At the ML-r²SCAN+rVV10 with HSE06 band edges level, TiW(110) [Fd-3m] [bcc (110)]/Ca2AsI(0001) [R-3m] (remark: this method failed a lab check) shows a barrier height Φ_Bn of 0.89 eV.

According to ML-r²SCAN+rVV10 with HSE06 band edges, Pm-3m NiAl(110) on P2/c ScTaO4(010), fit 3 (remark: this method failed a lab check) has a barrier height Φ_Bn of 1.31 eV.

According to ML-r²SCAN+rVV10 with HSE06 band edges, MoP(10-10) [P-6m2]/MgGeAs2(110) [I-42d] (remark: this method failed a lab check) has a barrier height Φ_Bn of 0.64 eV.

At the ML-r²SCAN+rVV10 with HSE06 band edges level, Fm-3m Pt(110) on F-43m ThNiSn(100) (remark: this method failed a lab check) shows a barrier height Φ_Bn of 0.05 eV.

According to ML-r²SCAN+rVV10 with HSE06 band edges, HfRu(110) [Pm-3m]/NaHF2(01-12) [R-3m] (remark: this method failed a lab check) has a barrier height Φ_Bn of 1.92 eV.

At the ML-r²SCAN+rVV10 with HSE06 band edges level, InTe(100) [Fm-3m]/Sr3Sn2O7(100) [Cmcm] (remark: this method failed a lab check) shows a barrier height Φ_Bn of 1.09 eV.

At the ML-r²SCAN+rVV10 with HSE06 band edges level, Nb2Se3(10-1) [P21/m]/MgB7(010) [Imma], coincidence cell 4 (remark: this method failed a lab check) shows a barrier height Φ_Bn of 1.22 eV.

According to ML-r²SCAN+rVV10 with HSE06 band edges, Ag(110) [Fm-3m]/SrZnO2(101) [Pnma] (remark: this method failed a lab check) has a barrier height Φ_Bn of 1.59 eV.

At the ML-r²SCAN+rVV10 with HSE06 band edges level, Fm-3m Al(111) on P3121 Te(10-10) (remark: this method failed a lab check) shows a barrier height Φ_Bn of 0.31 eV.

At the ML-r²SCAN+rVV10 with HSE06 band edges level, P4/mmm TaRu(111) on Pm-3m KMgF3(110), fit 2 (remark: this method failed a lab check) shows a barrier height Φ_Bn of 2.57 eV.

At the ML-r²SCAN+rVV10 with HSE06 band edges level, ErMg(110) [Pm-3m]/LaInO3(110) [Pnma] (remark: this method failed a lab check; 4f levels left out) shows a barrier height Φ_Bn of 0.66 eV.

At the ML-r²SCAN+rVV10 with HSE06 band edges level, Fm-3m Ag(111) on Fm-3m BaS(100) (remark: this method failed a lab check) shows a barrier height Φ_Bn of 0.78 eV.